Estimated by a model fitted to DFT

With ML-estimated r2SCAN+rVV10, we obtain for cubic SrPd<sub>2</sub> (100) with a cubic Nb<sub>3</sub>Sn (100) overlayer a work of separation of 3.3 J/m². With ML-estimated r2SCAN+rVV10, we obtain for Fm-3m CoSi2(110) on Fd-3m NdPt2(100) a work of separation of 3.4 J/m².